compound	symmetry	case	theory	lattice thermal conductivity at a grain size of 100 nm [W/(m·K)]
La3BiMn8O20	Pm	at 300 K	ML-r²SCAN+U	2.27
bismuth cobaltite	Pnma	at a temperature of 300 K	ML-r²SCAN+U	2.14
CaMgZnF$_{6}$	P$\bar{3}$1c	at a temperature of 300 K	ML-r²SCAN	3.87
YGePS5	P21/c	at 300 K	ML-r²SCAN+rVV10	1.03
Mg$_{3}$Tl$_{2}$CdNiS$_{8}$	P2	at a temperature of 300 K	ML-r²SCAN	1.90
Ba$_{3}$MgMn$_{2}$O$_{8}$	P4$_{3}$2$_{1}$2	at a temperature of 300 K	ML-r²SCAN+U	2.55
Y$_{2}$ZnS$_{4}$ thiospinel	-	at a temperature of 300 K	ML-r²SCAN	2.99
BiCrHfO$_{6}$	P4$_{2}$nm	at a temperature of 300 K	ML-r²SCAN+U	6.4
silicon phosphide	R$\bar{3}$m	at a temperature of 300 K	ML-r²SCAN+rVV10	27.4
Ba$_{4}$MgNi$_{2}$Se$_{2}$O$_{14}$	Cm	at a temperature of 300 K	ML-r²SCAN	2.08
CsTaWO$_{6}$	Ima2	at a temperature of 300 K	ML-r²SCAN	1.89
Ba$_{2}$CaCl$_{6}$	Fm$\bar{3}$m	at a temperature of 300 K	ML-r²SCAN+U+rVV10	0.68